Estimates from a network trained on simulations

With ML-HSE06 hybrid DFT, we obtain for amorphous Al48La35Si17 oxide (remark: a learned potential made the glass) a predicted gap with tail states of 5.42 eV.
With ML-HSE06 hybrid DFT, we obtain for amorphous Si62Y26La12 oxynitride with 36% N (remark: a learned potential made the glass) a predicted gap with tail states of 4.40 eV.
Calculations on 87GeO2–13Al2O3 glass (mol%) with ML-r2SCAN meta-GGA (remark: a learned potential made the glass) yield a predicted gap with tail states of 3.63 eV.
With ML-HSE06 hybrid DFT, we obtain for Ge21Ga11Si7S61 glass (remark: a learned potential made the glass) a predicted gap without tail states of 2.83 eV.
With ML-HSE06 hybrid DFT, we obtain for amorphous La50Si43Ta7 oxynitride with 28% N (remark: a learned potential made the glass) a predicted gap with tail states of 4.13 eV.
Calculations on 27.2Sc2O3–52.9SiO2–19.9Y2O3 glass (mol%) with ML-r2SCAN meta-GGA (remark: a learned potential made the glass) yield a predicted gap with tail states of 4.38 eV.
With ML-r2SCAN meta-GGA, we obtain for Si0.51Ta0.49O1.291N0.636 glass (remark: a learned potential made the glass) a predicted gap with tail states of 2.45 eV.
Calculations on 89SiO2–11GeO2 glass (mol%) with ML-HSE06 hybrid DFT (remark: a learned potential made the glass) yield a predicted gap with tail states of 6.14 eV.
Calculations on amorphous Ga76Lu24 oxide with ML-r2SCAN meta-GGA (remark: a learned potential made the glass) yield a predicted gap with tail states of 3.35 eV.
Calculations on 96SiO2–4SrO glass (mol%) with ML-HSE06 hybrid DFT (remark: a learned potential made the glass) yield a predicted gap with tail states of 5.88 eV.
Calculations on As33S67 glass with ML-HSE06 hybrid DFT (remark: a learned potential made the glass) yield a predicted gap without tail states of 2.77 eV.
With ML-r²SCAN+D3, we obtain for Si35S51Ga14 glass (remark: a learned potential made the glass) a predicted gap without tail states of 2.17 eV.
Calculations on Sb31Si19S50 glass with ML-r²SCAN+D3 (remark: a learned potential made the glass) yield a predicted gap without tail states of 1.77 eV.
Calculations on Si28S72 glass with ML-HSE06 hybrid DFT (remark: a learned potential made the glass) yield a predicted gap without tail states of 3.84 eV.
With ML-HSE06 hybrid DFT, we obtain for 38.9Al2O3–47.2MgO–13.9SiO2 glass (mol%) (remark: a learned potential made the glass) a predicted gap with tail states of 4.98 eV.
With ML-HSE06 hybrid DFT, we obtain for As24S14Te48Se14 glass (remark: a learned potential made the glass) a predicted gap without tail states of 1.53 eV.
Calculations on Si0.5Al0.5O1.006N0.496 glass with ML-HSE06 hybrid DFT (remark: a learned potential made the glass) yield a predicted gap with tail states of 4.43 eV.
Calculations on 73La2O3–22Ga2O3–5Y2O3 glass (mol%) with ML-HSE06 hybrid DFT (remark: a learned potential made the glass) yield a predicted gap with tail states of 4.72 eV.
With ML-HSE06 hybrid DFT, we obtain for Si9S91 glass (remark: a learned potential made the glass) a predicted gap without tail states of 3.41 eV.
With ML-r2SCAN meta-GGA, we obtain for Si0.76Al0.21Ti0.03O1.378N0.345 glass (remark: a learned potential made the glass) a predicted gap with tail states of 2.76 eV.
Calculations on Si0.65Ta0.35O1.582N0.395 glass with ML-HSE06 hybrid DFT (remark: a learned potential made the glass) yield a predicted gap with tail states of 3.58 eV.
Calculations on 93SiO2–7Sc2O3 glass (mol%) with ML-r2SCAN meta-GGA (remark: a learned potential made the glass) yield a predicted gap with tail states of 4.69 eV.
Calculations on 79.6SiO2–18.4MgO–2La2O3 glass (mol%) with ML-HSE06 hybrid DFT (remark: a learned potential made the glass) yield a predicted gap with tail states of 5.66 eV.
With ML-HSE06 hybrid DFT, we obtain for As13Se87 glass (remark: a learned potential made the glass) a predicted gap without tail states of 2.17 eV.